(SiO2)0.715(Ta2O5)0.212(MgO)0.073 glass
functional: ML-r²SCAN
remark: a learned potential made the glass
E_form: -2.93 eV per atom

As5Sb23Te37S35 glass
functional: ML-r2SCAN+D3
remark: a learned potential made the glass
E_form: -0.05 eV per atom

(SiO2)0.919(Sc2O3)0.049(Al2O3)0.032 glass
functional: ML-r²SCAN
remark: a learned potential made the glass
E_form: -2.98 eV per atom

Si16S84 glass
functional: ML-r2SCAN+D3
remark: a learned potential made the glass
E_form: -0.26 eV per atom

amorphous Ge35Sb22Te43
functional: ML-r2SCAN+D3
remark: a learned potential made the glass
E_form: 0.06 eV per atom

amorphous Sc71Y19Al10 oxide
functional: ML-r²SCAN
remark: a learned potential made the glass
E_form: -3.47 eV per atom

(Al2O3)0.304(MgO)0.392(SiO2)0.257(Y2O3)0.047 glass
functional: ML-r²SCAN
remark: a learned potential made the glass
E_form: -3.08 eV per atom

amorphous Se82La18 oxynitride with 19% N
functional: ML-r²SCAN
remark: a learned potential made the glass
E_form: -1.64 eV per atom

Si22As8Te52Se18 glass
functional: ML-r2SCAN+D3
remark: a learned potential made the glass
E_form: -0.04 eV per atom

As38Se36S26 glass
functional: ML-r2SCAN+D3
remark: a learned potential made the glass
E_form: -0.03 eV per atom

GeO1.106N0.596 glass
functional: ML-r²SCAN
remark: a learned potential made the glass
E_form: -1.49 eV per atom

Si0.57Ta0.27Al0.16O1.818N0.158 glass
functional: ML-r²SCAN
remark: a learned potential made the glass
E_form: -2.75 eV per atom

(Ta2O5)0.84(Sc2O3)0.16 glass
functional: ML-r²SCAN
remark: a learned potential made the glass
E_form: -2.92 eV per atom

Si0.93Ta0.07O1.357N0.452 glass
functional: ML-r²SCAN
remark: a learned potential made the glass
E_form: -2.34 eV per atom

(Al2O3)0.508(SiO2)0.333(Y2O3)0.158 glass
functional: ML-r²SCAN
remark: a learned potential made the glass
E_form: -3.23 eV per atom

(SiO2)0.822(Ta2O5)0.111(TiO2)0.067 glass
functional: ML-r²SCAN
remark: a learned potential made the glass
E_form: -2.93 eV per atom

Si8Se80S12 glass
functional: ML-r2SCAN+D3
remark: a learned potential made the glass
E_form: -0.03 eV per atom

(SiO2)0.495(SrO)0.453(La2O3)0.053 glass
functional: ML-r²SCAN
remark: a learned potential made the glass
E_form: -3.22 eV per atom

amorphous As67Se33
functional: ML-r2SCAN+D3
remark: a learned potential made the glass
E_form: 0.06 eV per atom

(La2O3)0.447(SiO2)0.374(Y2O3)0.179 glass
functional: ML-r²SCAN
remark: a learned potential made the glass
E_form: -3.47 eV per atom

Ga15Ge9Te51S25 glass
functional: ML-r2SCAN+D3
remark: a learned potential made the glass
E_form: -0.21 eV per atom

Mg0.6Ga0.4O0.858N0.228 glass
functional: ML-r²SCAN
remark: a learned potential made the glass
E_form: -2.12 eV per atom

(Al2O3)0.296(SiO2)0.592(Sc2O3)0.113 glass
functional: ML-r²SCAN
remark: a learned potential made the glass
E_form: -3.11 eV per atom

amorphous As15Ge3Te82
functional: ML-r2SCAN+D3
remark: a learned potential made the glass
E_form: 0.12 eV per atom

amorphous Sb20Ge15Si10Te45Se10
functional: ML-r2SCAN+D3
remark: a learned potential made the glass
E_form: 0.00 eV per atom

Ge8As38Te26Se28 glass
functional: ML-r2SCAN+D3
remark: a learned potential made the glass
E_form: 0.03 eV per atom

amorphous As oxynitride with 17% N
functional: ML-r²SCAN
remark: a learned potential made the glass
E_form: -1.52 eV per atom

amorphous Si47La43Ti10 oxynitride with 16% N
functional: ML-r²SCAN
remark: a learned potential made the glass
E_form: -3.01 eV per atom

amorphous As14Sb29Ga16Se41
functional: ML-r2SCAN+D3
remark: a learned potential made the glass
E_form: -0.23 eV per atom

Sc6As21Sb25Te39S9 glass
functional: ML-r2SCAN+D3
remark: a learned potential made the glass
E_form: -0.08 eV per atom

Ge22Se24S54 glass
functional: ML-r2SCAN+D3
remark: a learned potential made the glass
E_form: -0.14 eV per atom

Si6As38Sb6S50 glass
functional: ML-r2SCAN+D3
remark: a learned potential made the glass
E_form: -0.15 eV per atom